# Approximate values from a learned model for known or invented materials (not first-principles results)

Calculations on trigonal SrGe2Zn2Sn in P-3m1, No. 164 with ML-r2SCAN meta-GGA yield a bulk modulus of elasticity of 53 GPa.
Calculations on cubic Sr8Rh5 in Pm-3m, No. 221 with ML-r2SCAN meta-GGA yield a bulk modulus of elasticity of 37 GPa.
Calculations on PaZrFe4 in R3m with ML-r2SCAN meta-GGA yield a bulk modulus of elasticity of 130 GPa.
Calculations on YMg18Ga8Ir6 in Cmce with ML-r2SCAN meta-GGA yield a bulk modulus of elasticity of 83 GPa.
Calculations on tetragonal LaPdZn6 in P4/mmm, No. 123 with ML-r2SCAN meta-GGA yield a bulk modulus of elasticity of 82 GPa.
Calculations on Pb2GeS4 in P21/c with ML-r2SCAN meta-GGA yield a bulk modulus of elasticity of 23 GPa.
With ML-r2SCAN meta-GGA, we obtain for PbLa2HgS5 in I4/mcm a bulk modulus of elasticity of 57 GPa.
Calculations on Zr6AuSe2 in P-62m with ML-r2SCAN meta-GGA yield a bulk modulus of elasticity of 127 GPa.
Calculations on Y8GaP3Se4 in R-3m with ML-r2SCAN meta-GGA yield a bulk modulus of elasticity of 79 GPa.
With ML-r²SCAN+rVV10, we obtain for orthorhombic C4H4KF4N2NbO in Cmce, No. 64 a bulk modulus of elasticity of 20 GPa.
Calculations on orthorhombic La8NiAg2 in Pmm2, No. 25 with ML-r2SCAN meta-GGA yield a bulk modulus of elasticity of 34 GPa.
With ML-r2SCAN meta-GGA, we obtain for tetragonal MnNi2 in I41/amd, No. 141 a bulk modulus of elasticity of 175 GPa.